Machine-learning estimates for known or invented materials.

formula, symmetry, case, theory, remark, result
orthorhombic Ge3Se4(120) surface, Pbam, -, ML-r2SCAN meta-GGA, -, surface energy γ 0.1 J m-2
monoclinic CuV2O6(100) surface, C2/c, -, ML-r2SCAN+U+rVV10, -, E_vac − E_VBM 8.4 eV
KHf2N3, P-3m1, -, ML-r2SCAN meta-GGA, -, effective mass of a hole (m*_h) 0.8 m₀
cubic Ag2S(110) surface, Fm-3m, from the bulk band edges, ML-r2SCAN meta-GGA, -, E_vac − E_VBM 5.5 eV
GaGeF5, Immm, -, ML-r2SCAN meta-GGA, -, effective mass of electrons 0.7 m₀
tetragonal Ba2PdCuO2(112) surface, P4/nmm, -, ML-r2SCAN meta-GGA, -, surface energy γ 0.6 J m-2
hexagonal Y6Th2ZnTe7, P6/mmm, -, ML-r2SCAN+rVV10, -, ħω_p 2.6 eV
Mg in Cu at 900 K, -, -, ML-r2SCAN meta-GGA, -, free energy of grain boundary segregation -0.4 eV
Pt3Sn (111)/HfGeO4 (112) interface, -, -, ML-r2SCAN+rVV10 with HSE06 band edges, -, electron Schottky barrier 3.3 eV
rhombohedral Ti8ZnCu2S16F, R3m, -, ML-r2SCAN meta-GGA, -, ħω_p 1.4 eV
rhombohedral TlGdSe2, R-3m, -, ML-r2SCAN+rVV10, -, effective mass of electrons 1.3 m₀
cubic Nb3Fe20B6(100) surface, Fm-3m, -, ML-RPBE, -, ΔE_NH2* (RPBE) -1.0 eV
monoclinic K3SrCo2O6, C2/m, -, ML-HSE06 hybrid DFT, -, estimated E_g 2.2 eV
La0.5Bi0.5Sc0.5In0.5O3/K0.5Ag0.5TaO3 grown on KTaO3(001), -, -, an ML model of a dielectric-dependent hybrid + SOC, this method failed a lab check, electron barrier from La0.5Bi0.5Sc0.5In0.5O3 into K0.5Ag0.5TaO3 -1.1 eV
tetragonal LiEuMo2O8, P4/nnc, -, ML-r2SCAN meta-GGA, -, effective mass of a hole (m*_h) 9 m₀
1T-PtTe2 (0001) deposited on orthorhombic SiSe2 (110), -, -, ML-r2SCAN+rVV10 with HSE06 band edges, this method failed a lab check, electron Schottky barrier 0.8 eV